Wherever a method is named below, the value is a machine-learned estimate of what it would give, not a calculation or measurement. Some random noise has been added.

Estimated binding energy (drop in energy from two distant neutral defects to one neutral pair) for Sr on the Ga sublattice paired with the O vacancy at nearest-neighbour distance in Ga2O3 (ML-predicted HSE06): 3.6 eV.
With the ML-predicted r2SCAN functional, the interfacial work of separation (both surfaces relaxed, impurity retained by the one that binds it more strongly) for Ir(111) in contact with Nb2O5(110) (B-type pentoxide structure) across an interface containing Si at 8.2 atoms per nm² (remark: not checked against measurements) works out to about 1.55 J/m².
ML-predicted HSE06 predicts the pair binding energy (energy of the isolated neutral defects minus that of the neutral pair) for the 1NN complex of interstitial Cu with an extra Ni atom between lattice sites in SiGe (F-43m) to be about 0.59 eV.
In the ML-predicted HSE06 description of θ-Al2O3 with a single F interstitial sitting right next to Ca occupying one Al site, the binding energy (energy released when two neutral defects form a neutral pair) is about 0.96 eV.
If ML-predicted r2SCAN+rVV10 is used for the interface between Bi(0001) and Al-ended V2AlC(0001) (211 MAX structure) containing 6.1 atoms/nm² of F (remark: this method has passed no lab check, and failed one on pairs that react), the resulting work of separation is 0.40 J/m2.
The entry for TiN(001) on Si-ended V3Si(111) (A15 structure) with Cl impurities at 1.1e15 cm⁻² where the two meet (remark: this method has passed no lab check, and failed one on pairs that react) records the ML-predicted r2SCAN+rVV10 relaxed separation energy per unit area as about 0.88 J/m².
ML-predicted HSE06 | GeO2 (P3121) with a single Ag atom replacing Ge sitting right next to one Ru atom in an interstitial position (remark: all defects neutral) | defect-defect binding energy | 6.6 eV
At the ML-predicted HSE06 level, the attachment energy (one extra neutral interstitial joining a neutral cluster, positive if bound) for the Zr_i defect held at a cluster of one B substituted next to a vacancy in Si (Fd-3m) is about 4.36 eV.
System: interstitial C at the CaGe/Ge(001) interface (remark: an idealized interface); functional: ML-predicted r2SCAN; interface segregation energy: about -1.9 eV.
If ML-predicted HSE06 is used for TiO2 (P42/mnm) in which a vacant Ti site has captured interstitial Pt (remark: all defects neutral), the resulting defect-defect binding energy is 8.5 eV.
Result for a cluster of four Al substituted next to a vacancy in silicon after capturing H at an interstitial site, ML-predicted HSE06 level, incremental binding energy (separate cluster and interstitial minus the combined complex, all neutral): 2.2 eV.
